Estimates from a network trained on simulations (not simulated directly)

Crystal & Symmetry & Case & Method & Remark & Result \\
\hline
interface of Ge with In$_{0.125}$Al$_{0.375}$Ga$_{0.5}$As$_{0.4375}$P$_{0.5625}$ on a (110) GaAs substrate & - & - & ML-HSE06 + spin-orbit coupling & this method failed a lab check & band offset VBM(Ge) − VBM(In$_{0.125}$Al$_{0.375}$Ga$_{0.5}$As$_{0.4375}$P$_{0.5625}$) 1.03 eV \\
Sr$_{2}$Pd$_{3}$PtAg$_{4}$ & P-4m2, No. 115 & - & ML-r2SCAN+rVV10 & - & ΔH$_{f}$ -0.32 eV per atom \\
CaO2 & C2/c & interstitial H & ML-HSE06 & further charges may be stable & (0/−1) level relative to the valence band maximum 1.39 eV \\
C20H16Cl6O8S2 & P-1 & - & ML-r2SCAN+rVV10 & - & predicted electronic band gap 2.95 eV \\
CaF$_{2}$(110) (Fm-3m)/HfO$_{2}$(111) (Fm-3m) heterojunction & - & - & ML-r2SCAN+rVV10 with HSE06 band edges & - & band offset VBM(CaF$_{2}$) − VBM(HfO$_{2}$) -2.73 eV \\
Lu$_{3}$GaC & Pm-3m, No. 221 & - & ML-r2SCAN, quasi-harmonic to first order & - & direction-averaged linear expansion coefficient α$_{L}$(300 K) computed with the r2SCAN functional 7.9 ppm/°C \\
ordered InTe$_{0.5}$S$_{0.5}$ & R3m, No. 160 & - & ML-HSE06 & - & predicted electronic band gap 0.92 eV \\
TaB(111)–Sn(100) interface & - & - & ML-r2SCAN+rVV10 & this method failed a lab check & interfacial cleavage energy 2.26 J/m2 \\
KSc$_{2}$PaS$_{4}$ & R-3m, No. 166 & - & ML-r2SCAN & - & plasma energy ħω_p 2.16 eV \\
BaIr on amorphous HfSiO4 & - & - & ML-r2SCAN & a learned potential made the glass & work of separation W$_{sep}$ without relaxation 1.86 J/m2 \\
amorphous Sr$_{0.51}$Si$_{0.49}$O$_{0.993}$N$_{0.331}$ & - & - & an ML model of a learned potential & - & specific mass 3.73 g/cm^3 \\
a-SiO$_{2}$/a-HfO$_{2}$ (oxide layer: 75% B + 25% Sc) & - & - & ML-r2SCAN & a learned potential made the glass; this method failed a lab check; the HfO2 is largely crystalline & gate threshold voltage shift -0.187 V \\
ordered Al$_{1.8}$Ga$_{0.2}$Te$_{1.2}$S$_{1.8}$ & P2$_{1}$, No. 4 & Te-on-Ga antisite defect (TeGa) & ML-HSE06 & further charges may be stable & (+1/0) level relative to the valence band maximum 1.06 eV \\
HoSc2Nb3Si3 & P-3m1 & - & ML-r2SCAN & - & bulk modulus B$_{0}$ 119 GPa \\
V$_{16}$Se$_{15}$Br & Cm, No. 8 & - & ML-r2SCAN & - & resistivity ρ at 300 K 222 μΩ cm \\
Ni$_{2}$Zn (01-12) & P-3m1, No. 164 & - & ML-r2SCAN+rVV10 & - & work function Φ 4.72 eV \\
crystalline MoAlN$_{2}$ in contact with a-Al$_{2}$O$_{3}$, with 2 O/nm² at the interface & - & - & ML-r2SCAN & a learned potential made the glass; this method failed a lab check & EWF 4.09 eV \\
K in Ti at 750 K & - & - & ML-r2SCAN & - & free energy of grain boundary segregation -0.49 eV \\
amorphous Al18Te38Se44 & - & - & ML-r2SCAN+rVV10 & a learned potential made the glass & energy of formation ΔE$_{f}$ -0.30 eV per atom \\
HfGaN & P4/nmm, No. 129 & - & ML-r2SCAN & - & bulk modulus B$_{0}$ 149 GPa \\
Cu3Au(111) on AlF3(01−12) (rhombohedral trifluoride structure) & - & - & ML-r2SCAN+rVV10 & this method failed a lab check & interfacial cleavage energy 0.38 J/m2 \\
BaCN2 & R-3m & Ba vacancy, in the growth that favours it most & ML-r2SCAN with HSE06 band edges & further charges may be stable & defect formation enthalpy with the Fermi energy at midgap 3.77 eV \\
amorphous W$_{29}$Zr$_{18}$Si$_{53}$ (at.%) & - & - & ML-r2SCAN & a learned potential made the glass & energy of formation ΔE$_{f}$ -0.19 eV per atom \\
Zr2CoGe & P21/m & - & ML-r2SCAN & - & bulk modulus B$_{0}$ 126 GPa \\